Q: What does an ML model of a dielectric-dependent hybrid + SOC give for β-Al0.25Ga1.75O3/β-Al0.75In0.5Ga0.75O3 on β-In0.25Ga1.75O3(001) (remark: this method failed a lab check)?
A: The valence band step from the second layer to the first layer is 0.0 eV.

Q: What does an ML model of a dielectric-dependent hybrid + SOC give for the interface of LaScO₃ with BaZrₓHf₁₋ₓO₃ (x = 0.75), strained to SrZrO₃ (001) (remark: this method failed a lab check)?
A: The valence band step from the second layer to the first layer is 0.4 eV.

Q: What does an ML model of a dielectric-dependent hybrid + SOC give for the interface of β-(AlₓGa₁₋ₓ)₂O₃ (x = 0.75) with β-Ga₂O₃, strained to β-In₀.₂₅Ga₁.₇₅O₃ (010) (remark: this method failed a lab check)?
A: The valence band step from the second layer to the first layer is -0.1 eV.

Task: estimate the ML model of a dielectric-dependent hybrid + SOC result for the interface of La₀.₅Bi₀.₅Al₀.₅Lu₀.₅O₃ with SrZrₓSn₁₋ₓO₃ (x = 0.25), strained to SrZrO₃ (001) (remark: this method failed a lab check).
Answer: valence band step from the second layer to the first layer 1.1 eV

Q: What does an ML model of a dielectric-dependent hybrid + SOC give for the interface of LaScO₃ with NaSbO₃, strained to LaScO₃ (001) (remark: this method failed a lab check)?
A: The valence band step from the second layer to the first layer is 0.4 eV.

Q: What does an ML model of a dielectric-dependent hybrid + SOC give for β-Al0.5In0.5GaO3/β-In0.25Ga1.75O3 on β-Al0.5Ga1.5O3(001) (remark: this method failed a lab check)?
A: The valence band step from the second layer to the first layer is 0.2 eV.

Task: estimate the ML model of a dielectric-dependent hybrid + SOC result for the interface of CaHfO₃ with KₓNa₁₋ₓNbO₃ (x = 0.5), strained to SrZr₀.₂₅Hf₀.₇₅O₃ (001) (remark: this method failed a lab check).
Answer: valence band step from the second layer to the first layer -0.7 eV

Task: estimate the ML model of a dielectric-dependent hybrid + SOC result for the interface of KₓAg₁₋ₓSbO₃ (x = 0.5) with AgTaₓSb₁₋ₓO₃ (x = 0.75), strained to PrScO₃ (001) (remark: this method failed a lab check).
Answer: valence band step from the second layer to the first layer 0.1 eV